ML estimates

When the InAlAs (In fraction 0.125)–InGaP (In fraction 0.6875) heterointerface grown on Zn0.5Mg0.5S(110) is calculated with ML-HSE06 + spin-orbit coupling (remark: this method failed a lab check), the ΔE_c (second layer relative to the first layer) is 0.05 eV.

When In0.875Al0.125P0.25Sb0.75/In0.5Al0.25Ga0.25P on InP(001) is calculated with ML-HSE06 + spin-orbit coupling (remark: this method failed a lab check), the ΔE_c (second layer relative to the first layer) is 0.19 eV.

When the Ge–Si0.0625Ge0.875Sn0.0625 heterointerface grown on GaAs0.375Sb0.625(001) is calculated with ML-HSE06 + spin-orbit coupling (remark: this method failed a lab check), the ΔE_c (second layer relative to the first layer) is 0.00 eV.

When the Al0.875Ga0.125As0.1875P0.6875Sb0.125–AlP heterointerface grown on AlAs0.4375P0.5625(001) is calculated with ML-HSE06 + spin-orbit coupling (remark: this method failed a lab check), the ΔE_c (second layer relative to the first layer) is -0.20 eV.

We ran ML-HSE06 + spin-orbit coupling on In0.4375Ga0.5625As/AlP on InAs(110) (remark: this method failed a lab check) and found that its ΔE_c (second layer relative to the first layer) is 0.54 eV.

We ran ML-HSE06 + spin-orbit coupling on the InAs–Zn0.875Mg0.125S0.3125Te0.6875 heterointerface grown on GaSb(001) (remark: this method failed a lab check) and found that its ΔE_c (second layer relative to the first layer) is 1.14 eV.

When the In0.875Ga0.125As0.625P0.375–Hg0.25Zn0.5Cd0.25Te heterointerface grown on GaSb(110) is calculated with ML-HSE06 + spin-orbit coupling (remark: this method failed a lab check), the ΔE_c (second layer relative to the first layer) is 1.00 eV.

When the CdTe–ZnSeS (S fraction 0.875) heterointerface grown on AlSb(110) is calculated with ML-HSE06 + spin-orbit coupling (remark: this method failed a lab check), the ΔE_c (second layer relative to the first layer) is -0.63 eV.

When Ge0.9375Sn0.0625/Si0.4375Ge0.5625 on Si0.25Ge0.75(110) is calculated with ML-HSE06 + spin-orbit coupling (remark: this method failed a lab check), the ΔE_c (second layer relative to the first layer) is 0.03 eV.

When In0.6875Ga0.3125As0.0625P0.75Sb0.1875/AlP0.375Sb0.625 on GaAs(001) is calculated with ML-HSE06 + spin-orbit coupling (remark: this method failed a lab check), the ΔE_c (second layer relative to the first layer) is 0.09 eV.

We ran ML-HSE06 + spin-orbit coupling on the InGaAs (In fraction 0.875)–In0.6875Ga0.3125As0.5P0.5 heterointerface grown on InP(110) (remark: this method failed a lab check) and found that its ΔE_c (second layer relative to the first layer) is 0.20 eV.

When the ZnCdSe (Zn fraction 0.3125)–ZnCdSe (Zn fraction 0.75) heterointerface grown on InP(001) is calculated with ML-HSE06 + spin-orbit coupling (remark: this method failed a lab check), the ΔE_c (second layer relative to the first layer) is 0.34 eV.

When the Al0.125Ga0.875P0.375Sb0.625–GaAsSb (Sb fraction 0.125) heterointerface grown on GaAs0.5625Sb0.4375(001) is calculated with ML-HSE06 + spin-orbit coupling (remark: this method failed a lab check), the ΔE_c (second layer relative to the first layer) is -0.59 eV.

When the AlAsP (P fraction 0.6875)–GaAsP (P fraction 0.6875) heterointerface grown on GaP(001) is calculated with ML-HSE06 + spin-orbit coupling (remark: this method failed a lab check), the ΔE_c (second layer relative to the first layer) is 0.59 eV.

When the InAlAs (In fraction 0.75)–ZnTe heterointerface grown on InP(001) is calculated with ML-HSE06 + spin-orbit coupling (remark: this method failed a lab check), the ΔE_c (second layer relative to the first layer) is 1.22 eV.

We ran ML-HSE06 + spin-orbit coupling on In0.875Al0.125P/Al0.0625Ga0.9375As on GaAs(001) (remark: this method failed a lab check) and found that its ΔE_c (second layer relative to the first layer) is 0.01 eV.